formula  symmetry  case  method  remark  result
In (101)/Pb-terminated PbTiO<sub>3</sub> (100) (tetragonal perovskite structure) interface  -  -  ML-r²SCAN+rVV10 with HSE06 band edges  -  n-SBH 1.08 eV
tetragonal WO<sub>3</sub> (001)/cubic BaTe (100)  -  -  ML-r²SCAN+rVV10  this method failed a lab check  W<sub>sep</sub> 0.55 J/m²
cubic HgAl<sub>2</sub>S<sub>4</sub> (mercury aluminum sulfide)  #227  (3 1 1) slab  ML-RPBE  -  RPBE-calculated hydrogen adsorption energy ΔE_H* -0.20 eV
chalcopyrite CuBS<sub>2</sub> (101) covered by rhombohedral NaScO<sub>2</sub> (0001)  -  -  ML-r²SCAN+rVV10 with HSE06 band edges  -  ΔE<sub>v</sub> (NaScO<sub>2</sub> relative to CuBS<sub>2</sub>) -0.14 eV
amorphous Ta<sub>2</sub>O<sub>5</sub>-Ga<sub>2</sub>O<sub>3</sub>-ZnO (molar ratio 52.2:24.8:23)  -  -  ML-r²SCAN+rVV10  a learned potential made the glass  formation energy relative to the pure elements -2.66 eV atom⁻¹
two-layer HfTeSe<sub>4</sub> slab  -  -  ML-r²SCAN+rVV10  this method failed a lab check  work of separation W<sub>sep</sub> 0.276 J/m²
(1 1 0) monoclinic ClHoMoO<sub>4</sub> surface  #12  -  ML-r2SCAN  -  surface energy γ 0.50 J/m²
Ti3CuRuO5  P63  (11-20) surface  ML-r2SCAN  -  electron work function 4.00 eV
two-layer ZnGa<sub>2</sub>Se<sub>4</sub> slab  -  -  ML-r²SCAN+rVV10  this method failed a lab check  work of separation W<sub>sep</sub> 0.302 J/m²
triclinic LiPRb<sub>2</sub>S<sub>4</sub>  #2  P vacancy (V<sub>P</sub>)  ML-r²SCAN with HSE06 band edges  further charges may be stable  (0/+1) thermodynamic transition level above the valence band edge 1.89 eV
orthorhombic Zn<sub>2</sub>GaTaN<sub>4</sub> (zinc gallium tantalum nitride)  #61  -  ML-r2SCAN  -  formation enthalpy -0.63 eV atom⁻¹
bilayer NbOF3  -  -  ML-r²SCAN+rVV10  this method failed a lab check  work of separation W<sub>sep</sub> 0.341 J/m²